Estimates for ideal, clean interfaces

| compound | method | remark | work of separation [J/m²] |
|---|---|---|---|
| Im-3m Na(110) on P21/m TaSe3(10-1) | surrogate r²SCAN+rVV10 | - | 1.1 |
| P4/mmm TaRu(110) on I41/a BaMoO4(101) | surrogate r²SCAN+rVV10 | this method failed a lab check: work of separation | 1.3 |
| Fm-3m Ag(110) on Fm-3m Rh(111) | surrogate r²SCAN+rVV10 | - | 2.8 |
| R32 Ni3Se2(10-11) on Imm2 SrSi6N8(100) | surrogate r²SCAN+rVV10 | this method failed a lab check: work of separation | 1.1 |
| fcc Pt(111)/trigonal Li₂ZrF₆(10-10) stack | surrogate r²SCAN+rVV10 | this method failed a lab check: work of separation | 0.4 |
| monoclinic TiO(20-1)/TaN(11-20) (P-62m) stack | surrogate r²SCAN+rVV10 | - | 4.1 |
| Pa-3 PtP2(100) on Pm-3m BaZrO3(100) | surrogate r²SCAN+rVV10 | - | 1.2 |
| I41/a CaZnF4(001) on Fm-3m Cs2ZrCl6(100) | surrogate r²SCAN+rVV10 | - | 0.2 |
| tetragonal Mn₂Au(103)/monazite-type LaVO₄(010) stack | surrogate r²SCAN+rVV10 | this method failed a lab check: work of separation | 1.2 |
| α-Pt₂Si(101)/monoclinic CuAl(001) stack | surrogate r²SCAN+rVV10 | - | 2.8 |
| body-centered tetragonal In(110)/trigonal MgO₂H₂(0001) stack | surrogate r²SCAN+rVV10 | this method failed a lab check: work of separation | 0.3 |
| SiO₂(100) (I-42d)/cubic SrTe(100) stack | surrogate r²SCAN+rVV10 | - | 1.3 |
| P4/mmm Ba2Nb5O9(001) on Pmmn Cu3Al(021) | surrogate r²SCAN+rVV10 | - | 1.4 |
| rhombohedral Ni₃C(01-12)/monoclinic HfO₂(10-1) stack | surrogate r²SCAN+rVV10 | this method failed a lab check: work of separation | 1.7 |
| orthorhombic GeS(100)/cubic LiI(111) stack | surrogate r²SCAN+rVV10 | - | 0.4 |
| fcc Ac(100)/bcc Mo(110) stack | surrogate r²SCAN+rVV10 | - | 2.7 |
| trigonal La₂O₂Se(01-11)/cubic SrTiO₃(100) stack | surrogate r²SCAN+rVV10 | - | 1.3 |
| Fd-3m LuRh2(100) on Fm-3m Ir(100) | surrogate r²SCAN+rVV10 | - | 5.1 |
| α-MoB(001)/tetragonal Sn(110) stack | surrogate r²SCAN+rVV10 | - | 2.1 |
| tetragonal PbTiO₃(100)/PbFCl-type LaSF(101) stack | surrogate r²SCAN+rVV10 | - | 1.3 |
| 1T-PdTe₂(0001)/rhombohedral NaInSe₂(10-11) stack | surrogate r²SCAN+rVV10 | this method failed a lab check: work of separation | 0.3 |
| tetragonal CoSn₂(110)/cubic ScPt(110) stack | surrogate r²SCAN+rVV10 | - | 2.3 |
| cubic AlAs(110)/perovskite LaRhO₃(001) stack | surrogate r²SCAN+rVV10 | - | 2.6 |
| P-3m1 Ta2C(10-10) on Fm-3m Li2Se(110) | surrogate r²SCAN+rVV10 | this method failed a lab check: work of separation | 1.4 |
| I4/m Nb5Te4(110) on Immm RbO(011) | surrogate r²SCAN+rVV10 | this method failed a lab check: work of separation | 0.3 |
| half-Heusler NbFeSb(110)/tetragonal ZnSnAs₂(110) stack | surrogate r²SCAN+rVV10 | - | 2.4 |
| Zn(0001)/HfO₂(101) (tetragonal zirconia type) interface | surrogate r²SCAN+rVV10 | this method failed a lab check: a work of adhesion's change between two substrates | 0.5 |
| pyrite-type PdAs₂(110)/half-Heusler ZrCoBi(110) stack | surrogate r²SCAN+rVV10 | this method failed a lab check: work of separation | 2.4 |
| Pm-3m RuAl(100) on Fm-3m Co2MnSi(111) | surrogate r²SCAN+rVV10 | - | 5.3 |
| rhombohedral RbDyS₂(11-20)/cubic RbF(100) stack | surrogate r²SCAN+rVV10 | - | 0.5 |
| orthorhombic Ag₃Sn(001)/hexagonal MoC(10-10) stack | surrogate r²SCAN+rVV10 | - | 2 |
| P4/mbm V3B2(100) on P-3m1 HfS2(0001) | surrogate r²SCAN+rVV10 | this method failed a lab check: work of separation | 1.8 |